Estimated by a model fitted to DFT

Formula & Symmetry & System & Functional & Remark & Result \\
\hline
HfZrO₄ & Pc & Li replacing Zr paired with Na replacing Hf, compositionally ordered alloy & ML-predicted DFT-HSE06 & shallow levels aren't counted & (+/0) thermodynamic transition level above the valence band edge 0.66 eV \\
GaN & - & As replacing N paired with Y replacing Ga & ML-estimated DFT-HSE06 & shallow levels aren't counted & (2+/+) thermodynamic transition level above the valence band edge 0.12 eV \\